formula  space group  method  plasma energy ħω_p [eV]
AsCo<sub>2</sub>Hf<sub>4</sub>N  Pm  ML-r2SCAN  2.2
As<sub>2</sub>YZr  R-3m  ML-r2SCAN  4.7
TlGe2Sb7Te16  P-42m  ML-r²SCAN+rVV10  1.0
BaIn<sub>6</sub>Pt<sub>6</sub>  Immm  ML-r2SCAN  4.0
Hf2ZrIrLa2Fe3  Amm2  ML-r2SCAN  2.0
CuInNi<sub>2</sub>  I4/mmm  ML-r2SCAN  6.3
Ge<sub>3</sub>In<sub>2</sub>Pd<sub>4</sub>Sn  P-4m2  ML-r2SCAN  5.5
Ni<sub>4</sub>S<sub>3</sub>Se<sub>3</sub>  I4/m  ML-r²SCAN+rVV10  2.7